Q: What does ML-HSE06 on a learned potential's paths give for Vac_{O} migration in barium gallate (BaGa2O4) (Pnma) (ion charge: -2, path: the easiest)?
A: The migration barrier is 0.5 eV.

Task: estimate the ML-HSE06 on a learned potential's paths result for Vac_{Ba} migration in barium zirconate (BaZrO3) (Pnma) (ion charge: 2, path: the easiest).
Answer: migration barrier 3.5 eV

Task: estimate the ML-r²SCAN on a learned potential's paths result for C migration by the vacancy mechanism in TmHf3TiNb3C6 (Pmm2) (path: the easiest).
Answer: migration barrier 3.6 eV

Q: What does ML-HSE06 on a learned potential's paths give for Vac_{Ba} migration in barium disilicide (BaSi2) (Pnma) (path: the easiest)?
A: The migration barrier is 1.1 eV.

Task: estimate the ML-HSE06 on a learned potential's paths result for Vac_{O} migration in Ba3ZnO4 (Pbcn) (ion charge: -2, path: the easiest).
Answer: migration barrier 0.5 eV

Task: estimate the ML-HSE06 on a learned potential's paths result for Vac_{Zn} migration in AgZnInSe3 (Cm) (ion charge: 2, path: the easiest).
Answer: migration barrier 1.0 eV

Task: estimate the ML-HSE06 on a learned potential's paths result for Vac_{Al} migration in NaAg2AlF6 (R-3) (ion charge: 1, path: the easiest).
Answer: migration barrier 1.9 eV

Q: What does ML-r²SCAN on a learned potential's paths give for interstitial Si (Si_{i}) diffusion in calcium strontium orthosilicate (SrCaSiO4) (P21/c) (ion charge: 4, path: the easiest)?
A: The migration barrier is 1.1 eV.